Task: estimate the ML-r²SCAN result for HfAs₂O₇ [P1̄].
Answer: estimated VBM–CBM gap 4.81 eV

Task: estimate the ML-r²SCAN result for AlP₆N₁₁ [C2/m].
Answer: B_0 201 GPa

Q: What does an ML model of the study of a defect (r2SCAN, against HSE06's band edges) give for a P_{S} center in MgBe₂S₃ [Cc] (remark: further charges may be stable)?
A: The formation energy of the defect with the Fermi level at mid-gap, under growth conditions that favour it is 1.17 eV.

Q: What does ML-HSE06 with spin-orbit coupling where it matters, averaged at 300 K give for Ca₃As₂ [P4₂/nmc]?
A: The HSE06 mean hole effective mass m_h* is 1.92 m0.

Q: What does ML-r2SCAN+rVV10 give for bilayer Na2Hf(OK)6 (remark: this method failed a lab check)?
A: The separation energy per unit area is 0.345 J/m2.

Q: What does ML-r²SCAN give for CaCoSi₃Pt [P6̄2m]?
A: The shear modulus is 67 GPa.

Task: estimate the ML-r2SCAN+U result for YFeO₃ [Pnma] (remark: without LO-TO splitting).
Answer: highest optical phonon frequency at Γ 654 cm^-1

Q: What does ML-HSE06 give for Na on O's site in NaNdO2 [I41/amd] (remark: further charges may be stable; 4f levels left out)?
A: The transition level ε(+/0) measured from the VBM is 4.30 eV.